Surrogate-model predictions

When a nearest-neighbor pair of Sb on the Be site and Li replacing a Be atom in wurtzite BeO is calculated with estimated HSE06, the binding energy (positive if they attract) (between neutral defects) is 6.7 eV.
We ran surrogate HSE06 on the Ga-on-Si substitution as a nearest neighbour of the S-on-Si substitution in 4H-SiC and found that its binding energy for all-neutral constituents is 2.74 eV.
When Ba substituting for In next to substitutional Si on the In sublattice in c-In2O3 is calculated with surrogate HSE06, the binding energy (positive if they attract) (Ba_In(+1) + Si_In(+1) → Ba_In–Si_In(+2)) is 0.92 eV.
When the first-neighbour pair formed by Sc at a site normally held by B and Sn on the B sublattice in c-BN is calculated with estimated HSE06, the binding energy for E_F pinned at mid-gap is -0.18 eV.
We ran ML-HSE06 on the B_La-P_La complex in rhombohedral perovskite LaAlO3 and found that its binding energy for all-neutral constituents is 1.45 eV.
When interstitial antimony diffusion in YF3 [Pnma] (orthorhombic, charge -1) is calculated with ML-predicted r2SCAN, the rate-limiting migration barrier is 0.71 eV.
We ran ML-estimated HSE06 on the B_Si-Ga_Ge pair in SiGe, ordered as zinc blende (the real alloy is random) and found that its binding energy, neutral complex from neutral partners is -0.5 eV.
When oxygen on the nitrogen site beside oxygen on the nitrogen site in wurtzite AlN [P63mc] is calculated with surrogate HSE06, the binding energy (positive if they attract) (O_N(-1) + O_N(+1) → O_N–O_N(0)) is 1.17 eV.
We ran ML-predicted HSE06 on a nearest-neighbor pair of Na at a Sc site and C in place of one O atom in bixbyite Sc2O3 (remark: shallow levels aren't counted) and found that its energy of the 0/-1 transition below the conduction band bottom is 2.03 eV.
When S substituting for O next to the Se_O substitutional defect in rutile GeO2 [P42/mnm] is calculated with ML-predicted HSE06, the charge-neutral pair binding energy is 0.2 eV.
When the Cu_i defect as a nearest neighbour of a single Ca atom replacing Sn in rutile SnO2 is calculated with ML-estimated HSE06, the energy gain upon Ca_Sn(-2) + Cu_i(+1) → Ca_Sn–Cu_i(-1) is 1.5 eV.
When the first-neighbour pair formed by N on the S sublattice and Y on the W sublattice in 2H-WS2 is calculated with ML-HSE06, the binding energy of the -3 complex is -0.71 eV.
When the Cr interstitial and the Se-on-F substitution side by side in fluorite CaF2 is calculated with ML-predicted HSE06, the stabilization energy of the pair in Se_F(+1) + Cr_i(+3) → Se_F–Cr_i(+4) is -0.49 eV.
We ran surrogate HSE06 on an extra, interstitial H atom paired with a H atom at an interstitial site in ceria (CeO2) [Fm-3m] and found that its pair binding energy (H_i(+1) + H_i(+1) → H_i–H_i(+2)) is 0.16 eV.
When the Li_Al-Mg_Al complex in θ-Al2O3 is calculated with ML-estimated HSE06, the binding energy (attraction positive) for Li_Al(+1) + Mg_Al(0) → Li_Al–Mg_Al(+1) is 0.76 eV.
We ran ML-predicted HSE06 on the C_Ge-N_i complex in diamond-cubic Ge (remark: shallow levels aren't counted) and found that its ε(0/-1) referenced to the valence band edge is 0.57 eV.
We ran surrogate HSE06 on the Ba_In-Li_Ga pair in crystalline InGaZnO4, with Ga and Zn ordered in rows and found that its binding energy of the 0 complex is 1.13 eV.
We ran estimated HSE06 on the Ca_Si-Ta_Si complex in β-Si3N4 and found that its binding energy (Fermi level at mid-gap) is 1.46 eV.
When the nearest-neighbour pair of one O atom in an interstitial position and one Ta atom in place of a host Zr atom in HfZrO4 [Pc] (an ordered alloy) is calculated with estimated HSE06 (remark: shallow levels aren't counted), the transition level below conduction band (-2/-3) is 0.47 eV.
When interstitial W atoms with charge 0 in Si [Fd-3m] (diamond-cubic) is calculated with ML-estimated r2SCAN, the energy barrier for diffusion (excluding formation) is 1.97 eV.
When vacancy-assisted Ba on Ti sites (with V_Ti) [-6] in TiO2 [P42/mnm] (rutile) is calculated with estimated HSE06, the hopping barrier for long-range diffusion is 2.14 eV.
We ran ML-predicted HSE06 on a complex of the Zn-on-Zr substitution and the C_i defect at nearest-neighbour separation in monoclinic ZrO2 (remark: shallow levels aren't counted) and found that its thermodynamic +4/+2 level above the valence band is 0.32 eV.
When As on interstitial sites [+1] in LiTaO3 (rhombohedral) is calculated with surrogate r2SCAN, the migration barrier is 1.09 eV.
When the 1NN complex of a single Ta atom replacing Ga with Sc substituting for Ga in zinc-blende GaP is calculated with estimated HSE06, the pair binding energy (Sc_Ga(0) + Ta_Ga(+2) → Sc_Ga–Ta_Ga(+2)) is 0.08 eV.